Estimates, from a fitted model

# ML-estimated volume per atom [Å³]; ML-estimated thermal conductivity [W/(m K)]; ML-estimated linear coefficient of thermal expansion [10⁻⁶ K⁻¹]; ML-estimated melting temperature [K]
cubic DyGa3O8Pb2 (#224), 15.32 1.82 6.6 1540
P6/mmm DySi2Pt3, 16.37 11.4 10.4 1881
DyC6Cl9, 23.0 1.25 28.9 507
Sr2OF2, 16.81 3.90 17.0 1951
Ge3Bi4O9F6, 13.72 1.59 11.1 1093
Cu9Ni25.99Pd0.01P12, 11.39 17.1 13.2 1267
BaHg(SeCN)4, 22.8 1.25 19.7 569
orthorhombic Cs2F8Re (#62), 18.97 0.85 28.5 578
C8H10ClI3O, 14.64 1.57 29.9 427
Al16CoH10N12, 10.48 8.6 9.1 1607
AgC2H2N2Rb, 16.22 0.86 29.1 525
monoclinic Ca4Al8As7 (#11), 22.9 6.8 10.8 1637
Ba3Bi1.98Te0.02, 43.7 0.77 18.2 1562
MnH4C4O6, 10.72 2.16 18.3 603
hexagonal Ag2TiGe2.7Si0.3O9 (#176), 12.63 1.36 6.5 1223
TiFeGe2, 14.32 3.84 13.7 1417